Surrogate-model predictions

When a film of cubic Mo3Ge(100) on c-BN(100) is calculated with estimated r2SCAN+rVV10 (remark: this method failed a lab check: work of separation), the work of separation is 3.61 J/m2.
When a film of cubic TiW(110) [bcc (110)] on scheelite-type ZrGeO4(112) is calculated with estimated r2SCAN+rVV10 (remark: this method failed a lab check: work of separation), the work of separation is 3.37 J/m2.
We ran estimated r2SCAN+rVV10 on Fm-3m SrO(100) on F-43m BAs(110) and found that its work of separation is 0.48 J/m2.
We ran estimated r2SCAN+rVV10 on Fm-3m Pd(110) on I-42m Cu2HgGeS4(103) (remark: this method failed a lab check: work of separation) and found that its work of separation is 2.29 J/m2.